These notes report only estimates from a machine-learned model of what the named methods would give, not calculations or measurements. Some random noise has been added.

Estimated stepwise interstitial binding energy for a dopant-vacancy complex of composition BeV in germanium after capturing the Co_i defect (remark: all defects neutral) (ML-predicted HSE06): 3.2 eV.
The interfacial segregation energy for the C_i defect located at the SiGe(110)/YPb2 boundary (remark: an idealized interface), according to ML-predicted r2SCAN, is -2.12 eV.
For the Ag(001)/WSi2(001) (molybdenum disilicide structure) interface with 2.2 atoms of N per square nanometre (remark: not checked against measurements), the ML-predicted r2SCAN relaxed film-substrate work of separation is 1.8 J/m².
According to ML-predicted r2SCAN, the relaxed film-substrate work of separation for the Ru(0001)/TaB(111) (CrB structure) interface with 1.1e15 Cr atoms per square centimetre (remark: not checked against measurements) equals 4.9 J/m².
The value we adopt for the ML-predicted r2SCAN energy of segregation (dopant at the optimal interface site minus dopant in the semiconductor) of an extra Pt atom between lattice sites at the interface between Lu and SiGe(110) (remark: an idealized interface) is -2.8 eV.
Turning to the nearest-neighbour pair of a substitutional Sn atom and interstitial Hf in diamond, the ML-predicted HSE06 neutral-pair binding energy (positive when the pair is more stable than its separate neutral parts) amounts to 1.4 eV.
The dopant segregation energy that ML-predicted r2SCAN assigns to Sb substituting for Si at the interface that Si(111) forms with PdGa (remark: an idealized interface) is -1.4 eV.
